Crystal	Functional	Remark	Young's modulus [GPa]
a-Zr59Mo41	ML-DFT (r2SCAN)	a learned potential made the glass; the modulus is about 15% above a fully relaxed glass's	81
amorphous H30N33Te28Zr9 at 1.943 g/cm³	ML-r²SCAN+rVV10	a learned potential made the glass	41
non-crystalline 34.8Al2O3–16.7Nb2O5–31.8MgO–16.7HfO2 (mol%)	ML-r²SCAN+rVV10	a learned potential made the glass	128
non-crystalline Si0.79Y0.21O0.889N0.671	ML-r²SCAN+rVV10	a learned potential made the glass	133
non-crystalline 67.3Lu2O3–23ZrO2–9.7In2O3 (mol%)	ML-r²SCAN+rVV10	a learned potential made the glass	121
non-crystalline 62Ta2O5–30Al2O3–8K2O (mol%)	ML-r²SCAN+rVV10	a learned potential made the glass	88
non-crystalline Ge14As14Te72	ML-r²SCAN+rVV10	a learned potential made the glass	19
non-crystalline 70.4SnO2–20.4SiO2–7.1ZnO–2In2O3 (mol%)	ML-r²SCAN+rVV10	a learned potential made the glass	108
amorphous Nb77La16Si7 oxide	ML-r²SCAN+rVV10	a learned potential made the glass	68
amorphous Zn51In28Ga21 oxide	ML-r²SCAN+rVV10	a learned potential made the glass	99
non-crystalline 71MgO–26.5Ta2O5–2.6Nb2O5 (mol%)	ML-r²SCAN+rVV10	a learned potential made the glass	113
non-crystalline Ge24Ag16Ga16Te44	ML-r²SCAN+rVV10	a learned potential made the glass	37
non-crystalline Ge26Te58Se16	ML-r²SCAN+rVV10	a learned potential made the glass	19
non-crystalline 79ZnO–21WO3 (mol%)	ML-r²SCAN+rVV10	a learned potential made the glass	69
non-crystalline Ge34Te20S36Se10	ML-r²SCAN+rVV10	a learned potential made the glass	20
amorphous Co63B17Si20	ML-DFT (r2SCAN)	a learned potential made the glass; the modulus is about 15% above a fully relaxed glass's	193
non-crystalline Mo56Si35N9 (2.506 g/cm3)	ML-r²SCAN+rVV10	a learned potential made the glass	223
amorphous Si48Al35Mg17 oxide	ML-r²SCAN+rVV10	a learned potential made the glass	94
non-crystalline Ag27Se73	ML-r²SCAN+rVV10	a learned potential made the glass	26
non-crystalline 45Al2O3–33.3CaO–10.8Y2O3–10.8La2O3 (mol%)	ML-r²SCAN+rVV10	a learned potential made the glass	102
non-crystalline 89ZnO–11HfO2 (mol%)	ML-r²SCAN+rVV10	a learned potential made the glass	95
non-crystalline 66ZnO–20SnO2–14HfO2 (mol%)	ML-r²SCAN+rVV10	a learned potential made the glass	111
amorphous Sb21Sn3Te76	ML-r²SCAN+rVV10	a learned potential made the glass	21
non-crystalline Hf0.53Sc0.38Ta0.09O0.742N0.742	ML-r²SCAN+rVV10	a learned potential made the glass	156
non-crystalline 63.9ZrO2–18.3Ta2O5–17.8BaO (mol%)	ML-r²SCAN+rVV10	a learned potential made the glass	100
amorphous Zr47Sc26Hf23Si4 oxide	ML-r²SCAN+rVV10	a learned potential made the glass	139
amorphous N80Sr20 oxide	ML-r²SCAN+rVV10	a learned potential made the glass	37
a-Al56W19Zr25	ML-DFT (r2SCAN)	a learned potential made the glass; the modulus is about 15% above a fully relaxed glass's	137
non-crystalline 76.5SiO2–8Y2O3–8B2O3–7.4Al2O3 (mol%)	ML-r²SCAN+rVV10	a learned potential made the glass	68
amorphous Ta58Hf34Al8 oxide	ML-r²SCAN+rVV10	a learned potential made the glass	109
a-Fe74P16Ga10	ML-DFT (r2SCAN)	a learned potential made the glass; the modulus is about 15% above a fully relaxed glass's	138
amorphous Al74Ag26 oxide	ML-r²SCAN+rVV10	a learned potential made the glass	121